crystal & space group & case & functional & remark & result \\
\hline
Mg3GaCo3Cu & Fmmm & - & ML-r²SCAN & - & reflectance (450 nm) 54.1 % \\
trigonal Er3Mg8Si4Au3 & No. 164 & - & ML-r²SCAN & - & rms Fermi velocity 5.38 ×10⁵ m/s \\
tetragonal Cu2Mg3Ba4K2F22 & No. 129 & - & ML-r2SCAN+rVV10 and r2SCAN & - & electron polaron mass 14.0 m_e \\
CrSeBr & P-3m1 & - & ML-r2SCAN+rVV10 & - & cohesive energy with spin-orbit coupling 3.52 eV/atom \\
monoclinic Sc4N2S3 & No. 12 & at 300 K & ML-r²SCAN & - & lattice thermal conductivity in 100 nm grains 6.3 W/(m K) \\
trigonal Ba2TaTi2B2Pt3 & No. 164 & - & ML-r²SCAN & - & states at Fermi level 0.595 per eV per atom \\
rhombohedral Mn2RuSn4 & No. 166 & - & ML-r²SCAN & - & interband ε2 (1.25 eV) 29.9 \\
monoclinic Pa12GaIn3N24 & No. 8 & - & ML-r²SCAN & - & Debye temperature 374 K \\
monoclinic PtZnCu2S4 & No. 3 & - & ML-r²SCAN & - & vibrational free energy (600 K) -131 meV/atom \\
cubic Ga8PAs7 & No. 216 & at 300 K & ML-r2SCAN+rVV10 & - & median free path (heat carriers) 306 nm \\
ScHgGa2 & Pmm2 & - & ML-r²SCAN & - & sunlight absorbed by an opaque piece 33.3 % \\
monoclinic CoVSrO5 & No. 15 & - & ML-r²SCAN & - & mean longitudinal polar phonon 56.9 meV \\
MgBe9Zn4Se13S & P2/m & - & ML-HSE & - & birefringence 0.026 \\
orthorhombic Pd2Y2Ge3 & No. 63 & - & ML-r²SCAN & - & interband ε2 (1.5 eV) 19.6 \\
monoclinic WVSb4 & No. 8 & - & ML-r²SCAN & - & hydrostatic bulk modulus 95 GPa \\
zirconium hafnium oxynitride glass (Zr0.57Hf0.43O1.66N0.226) & - & - & ML-r2SCAN with HSE06's shift & a learned potential made the glass; this method failed a lab check & refractive index at 633 nm 2.257 \\
tetragonal Sn5Y8Se & No. 82 & - & ML-r²SCAN & - & bulk over shear modulus 1.78 \\
monoclinic SnRb2S3 & No. 12 & - & ML-r2SCAN+rVV10 shifted to the HSE06 gap & - & predicted onset above band gap 0.147 eV \\
orthorhombic BeSn3 & No. 63 & - & ML-r²SCAN & - & interband ε2 (1.25 eV) 45.6 \\
K2MgZnF6 & Fm-3m & - & ML-HSE & - & predicted least direct gap 8.30 eV \\
orthorhombic ScAgBaS3 & No. 62 & - & ML-r²SCAN & - & predicted gap slope with log volume 1.17 eV \\
CoSO4 & I-4 & - & ML-r2SCAN+U shifted to the HSE06 gap & - & refractive index at long wavelengths 1.555 \\
rhombohedral PtSrO3 & No. 166 & - & ML-PBEsol+U & - & strongest infrared line's intensity 1350 km/mol \\
monoclinic AcRb2SbTe4 & No. 10 & Co_i & ML-r2SCAN+rVV10, against HSE06's band edges & - & defect's deepest level, from the nearer band edge 0.62 eV \\